Surrogate-model predictions

[ML-predicted r²SCAN+rVV10] film of Ta2Si(101) on ScNbO4(010) (remark: this method failed a lab check: work of separation): work of separation = 1.44 J/m²